All results below come from a machine-learned surrogate that estimates what the named method would give; none is a calculation or measurement. Some random noise has been added.

The ML-HSE06 value of the binding energy (energy released when two neutral defects form a neutral pair) for the first-neighbour pair formed by one H atom in place of a host O atom and the Co_i defect in bixbyite In2O3 is 1.5 eV.
For NiAl(110) on N-ended Ta2N(-12-11) (ε-Fe2N structure) with Cl impurities at 3.9e14 cm⁻² trapped beneath the film (remark: this method has passed no lab check, and failed one on pairs that react), the work of separation (relaxed, with the impurity staying on whichever surface gives the lower energy) at the ML-r2SCAN+rVV10 level of theory is 0.36 J/m2.
Entry for Ba at a site normally held by Ti and the Ta_i defect in adjacent positions in the SrTiO3 lattice (remark: all defects neutral): ML-HSE06 defect-pair binding energy = 4.96 eV.
According to ML-HSE06, the defect binding energy (pair and separate parts all uncharged, positive means bound) for a vacant W site in the first coordination shell of an interstitial Sc atom in bulk 2H-WS2 equals 4.2 eV.
Within ML-HSE06, the defect binding energy (pair and separate parts all uncharged, positive means bound) for a pair of adjacent defects in zinc-blende ZnSe comprising Sb at a site normally held by Se and Pt at a site normally held by Zn comes to 2.84 eV.
In the case of the interface between Cu(111) and B-ended TaB2(0001) (aluminium diboride structure) containing 5.4 atoms of H per square nanometre (remark: this method has passed no lab check, and failed one on pairs that react), the relaxed work of separation from ML-r2SCAN+rVV10 is 2.0 J/m².
We report the ML-r2SCAN film-substrate work of separation (including relaxation, with the impurity remaining on the surface where it is more stable) for the Os(0001)/Nb2O5(110) (B-type pentoxide structure) interface after the addition of 6.8 atoms/nm² of H (remark: not checked against measurements) as about 0.9 J/m².
Going by ML-HSE06, the neutral-state binding energy for the first-neighbour pair formed by vanadium at an interstitial site and one vanadium atom in an interstitial position in Si should be 1.66 eV.
The ML-HSE06 result for the defect-defect binding energy of the Zn_i defect next to substitutional O in Si (Fd-3m) (remark: all defects neutral) is 3.0 eV.
As for H occupying one S site as a nearest neighbour of a single N atom replacing S in bulk 2H-WS2, the binding energy (drop in energy from two distant neutral defects to one neutral pair) with ML-HSE06 comes out at 0.8 eV.
